the Fd3̄m MgRh₂O₄(111)/R3̄c Al₂O₃(0001) interface, coincidence cell 2 was studied in ML-r2SCAN+rVV10 with HSE06 band edges, where its valence band discontinuity ΔEv (positive if higher in MgRh₂O₄) equals 1.46 eV.

Within ML-r2SCAN+rVV10 with HSE06 band edges, the P2₁/c Ba₃As₁₄(010)/Immm Sr₂PdO₃(001) interface is found to have a valence band discontinuity ΔEv (positive if higher in Ba₃As₁₄) of -0.22 eV.

Within ML-r2SCAN+rVV10 with HSE06 band edges, the C2/c Li₃TaO₄(001)/I4̄2d CuInTe₂(110) interface is found to have a valence band discontinuity ΔEv (positive if higher in Li₃TaO₄) of -3.34 eV.

the P4̄m2 InGaP₂(100) [zincblende (110)]/Pm3̄m BaSnO₃(100) interface was studied in ML-r2SCAN+rVV10 with HSE06 band edges, where its valence band discontinuity ΔEv (positive if higher in InGaP₂) equals 2.17 eV.

Within ML-r2SCAN+rVV10 with HSE06 band edges, the F4̄3m TbNiSb(110)/R3̄m KPrS₂(101̄4) interface (remark: 4f levels left out) is found to have a valence band discontinuity ΔEv (positive if higher in TbNiSb) of 2.32 eV.

Within ML-r2SCAN+rVV10 with HSE06 band edges, the R3̄m KPrO₂(101̄4)/P6₃/mmc WSe₂(0001) interface (remark: 4f levels left out) is found to have a valence band discontinuity ΔEv (positive if higher in KPrO₂) of -0.23 eV.

Within ML-r2SCAN+rVV10 with HSE06 band edges, the C2/c Ta₂O₅(100)/F4̄3m CdTe(110) interface is found to have a valence band discontinuity ΔEv (positive if higher in Ta₂O₅) of -3.18 eV.

the Fm3̄m BaO(100)/F4̄3m TiCoSb(110) interface was studied in ML-r2SCAN+rVV10 with HSE06 band edges, where its valence band discontinuity ΔEv (positive if higher in BaO) equals -2.22 eV.

the P4₂/mnm GeO₂(110)/Pnnm FeSe₂(010) interface was studied in ML-r2SCAN+rVV10 with HSE06 band edges, where its valence band discontinuity ΔEv (positive if higher in GeO₂) equals -2.67 eV.

Within ML-r2SCAN+rVV10 with HSE06 band edges, the Fm3̄m Xe(110)/Pm3̄m SrTiO₃(110) interface is found to have a valence band discontinuity ΔEv (positive if higher in Xe) of -1.15 eV.

the I4/mmm SrO₂(001)/P6₃mc InN(101̄0) interface was studied in ML-r2SCAN+rVV10 with HSE06 band edges, where its valence band discontinuity ΔEv (positive if higher in SrO₂) equals -0.96 eV.

Within ML-r2SCAN+rVV10 with HSE06 band edges, the P6₃mc BeO(101̄0)/Pm3̄m BaSnO₃(110) interface is found to have a valence band discontinuity ΔEv (positive if higher in BeO) of -0.08 eV.